Estimates, from a fitted model

Table. ML-estimated linear thermal expansion coefficient [ppm/K].
TiHfInSi is 10
Al4GaRu4 is 10
MnSiO$_{4}$ is 6.9
Li$_{7}$TaO$_{6}$ is 19
Eu$_{2}$Mg$_{3}$Mo$_{5}$O$_{19}$ is 7.0
Lu$_{3}$Nb$_{2}$Ga$_{5}$O$_{17}$ is 6.4
HfCu2 is 11
FeCrO$_{4}$ is 11
GdMgMn is 17
CsFeSiS$_{4}$ is 18
CoSiNiO$_{4}$ is 10
Sr14SbInS3Se15 is 16
V$_{0.6}$Fe$_{0.4}$ is 10
Mg$_{4}$Pb$_{5}$ is 25
Fe1.6Ni0.4N0.721C0.159 is 12
RuS$_{1.3}$Se$_{0.6}$ is 7.6
FeAu$_{2}$ is 16
Mg0.19Cd0.81 is 29
V$_{2}$CuH$_{4}$O$_{8}$ (Pnma) is 14
Zr$_{2}$AlS is 9
K$_{3}$BiF$_{6}$ is 29
EuBr$_{3}$ (P6$_{3}$/m) is 24
Lu$_{1.95}$Yb$_{0.05}$O$_{3}$ is 7.8
BiNO$_{4}$ is 22
SnBr$_{3}$ is 32
Cu$_{3}$Sb$_{6}$W$_{4}$O$_{24}$ is 10
K$_{3}$Y$_{7}$Sb$_{2}$Ru$_{6}$O$_{29}$ is 8
Li$_{1.7}$As$_{0.3}$Se$_{1.3}$ is 27
ordered Ge$_{0.5}$Sn$_{0.5}$O$_{2}$ (I4$_{1}$/amd) is 4.2
Pd$_{2}$P is 14
Mn$_{0.41}$Zn$_{0.59}$O is 7.7
V5SiGa2 (I4/mcm) is 10